Estimates, from a fitted model

# ML-estimated bandgap [eV]
Br5ClCs2Sn2 = 1.94
FMnO2Y = 4.47
Al2Cd3Ge3S12 = 3.17
Ba2GaS5Y = 3.12
ErPrSe3 = 1.60
Ca2CuSi2O7 = 3.48
ZnGe0.9Si0.1O3 = 4.67
K3Ga3Ge6.3Sn0.7Se20 = 2.23